compound; symmetry; system; theory; κ_L (avg., isotopically pure, 300 K, r2SCAN-BTE) [W m⁻¹ K⁻¹]
CdCu2O4; Fddd, no. 70; -; ML-r2SCAN+rVV10; 10.2
Cd17Br32; R-3m; temperature: 300; ML-r2SCAN+rVV10; 0.56
ScBiTe3; R3c, no. 161; -; ML-DFT-r2SCAN; 1.49
ReScMgN4; R3, no. 146; -; ML-DFT-r2SCAN; 7.7